Properties predicted by machine learning.

| Formula | Space group | Case | Functional | Remark | E(+/0) - E_VBM [eV] |
|---|---|---|---|---|---|
| Cd1 Hg1 S2 | Pmn21 | F on the S site | ML-r²SCAN+rVV10 with HSE06 band edges | further charges may be stable | 1.20 |
| LiCuCO3 | P21/c | Mg on Cu's site | ML-r²SCAN with HSE06 band edges | further charges may be stable | 1.95 |
| RhAs2 (rhodium diarsenide) | P21/c | Se on the As site | ML-r²SCAN with HSE06 band edges | further charges may be stable | 0.58 |
| Ruddlesden–Popper BaLa2In2O7 | - | Sn on the In site | ML-hybrid DFT (HSE06) | further charges may be stable | 4.04 |
| Mg1 Se2 Zn1 | R3m | Al on the Zn site | ML-hybrid DFT (HSE06) | further charges may be stable | 2.76 |
| Al1 Ca3 Sb4 Sc1 | Cc | Zr on the Sc site | ML-r²SCAN+rVV10 with HSE06 band edges | further charges may be stable | 0.60 |
| Cl1 Ga1 Te1 | Pnnm | Si on the Ga site | ML-r²SCAN+rVV10 with HSE06 band edges | further charges may be stable | 2.11 |
| Cd1 Mg2 Te3 | Cc | vanadium on the Mg site | ML-r²SCAN+rVV10 with HSE06 band edges | further charges may be stable | 1.14 |
| Ba1 Cu1 O3 Y1 | Pbcm | Pt on the O site | ML-hybrid DFT (HSE06) | further charges may be stable | 1.16 |
| ZnZrO3 (zinc zirconate) | R-3 | Zr-site vacancy | ML-r²SCAN with HSE06 band edges | further charges may be stable | 1.45 |
| Ag1 Bi1 O2 | R-3m | O self-interstitial | ML-hybrid DFT (HSE06) | further charges may be stable | 0.35 |
| Al1 B4 C4 Li1 | P63mc | Cr on the Al site | ML-r²SCAN with HSE06 band edges | further charges may be stable | 0.56 |
| Sr2CuO3 (distrontium copper trioxide) | R3 | Cu self-interstitial | ML-hybrid DFT (HSE06) | further charges may be stable | 2.36 |
| SrO (strontium monoxide) | Fm-3m | Cl on the O site | ML-DD-RSH-CAM | further charges may be stable | 6.10 |
| B4 Ba2 O11 Sc2 | C2/c | F on the O site | ML-DD-RSH-CAM | further charges may be stable | 6.11 |
| MgS (magnesium monosulfide) | Pnma | In on the Mg site | ML-r²SCAN+rVV10 with HSE06 band edges | further charges may be stable | 3.03 |
| VOF3 (vanadium trifluoride oxide) | P21/c | H interstitial | ML-r²SCAN+rVV10 with HSE06 band edges | further charges may be stable | 3.47 |
| Cu1 Se7 Si1 Tb3 | P63 | P on the Si site | ML-r²SCAN with HSE06 band edges | further charges may be stable; 4f levels left out | 1.68 |
| Au2 Ca1 O4 | I41/a | H interstitial | ML-DD-RSH-CAM | further charges may be stable | 2.87 |
| Be1 O3 Zn2 | Imm2 | Cl on the O site | ML-r²SCAN with HSE06 band edges | further charges may be stable | 3.52 |
| Mg2 P2 Se6 | R-3 | Cl on the Se site | ML-r²SCAN+rVV10 with HSE06 band edges | further charges may be stable | 1.11 |
| Ga2O5 | I4/m | I on O's site | ML-r²SCAN+rVV10 with HSE06 band edges | further charges may be stable | 2.35 |
| K3 Nd3 S2 Se4 | R-3m | K self-interstitial | ML-r²SCAN+rVV10 with HSE06 band edges | further charges may be stable; 4f levels left out | 2.58 |